Estimated by a model fitted to DFT

ML-estimated r2SCAN gives substitutional Cu on the C sublattice diffusing with a C vacancy in charge state +1 in SiC (4H) a long-range migration barrier of 4.23 eV.

ML-predicted r2SCAN gives interstitial Sn carrying total charge +2 in zinc-blende CdTe a migration barrier of 0.87 eV.

surrogate r2SCAN predicts that interstitial Hf diffusion in LiTaO3 [R3c] (rhombohedral, charge +4) has a migration barrier of 2.44 eV.

surrogate r2SCAN gives Br migration by the interstitial mechanism in Y3Al5O12 [Ia-3d] (garnet, charge -1) a hopping barrier for long-range diffusion of 1.09 eV.

ML-estimated r2SCAN gives Cu on interstitial sites with charge +2 in zinc-blende ZnSe an activation energy for migration of 0.34 eV.

surrogate r2SCAN gives diffusing Se interstitials carrying total charge -2 in ZnS [F-43m] (zinc-blende) a migration barrier of 0.9 eV.

ML-estimated r2SCAN predicts that Ru_int [+1] in TiO2 [I41/amd] (anatase) has a diffusion barrier of 1.41 eV.

ML-estimated r2SCAN predicts that W_Zn with a neighbouring V_Zn in the 0 charge state in ZnTe [F-43m] (zinc-blende) has a kinetic barrier to long-range diffusion of 1.73 eV.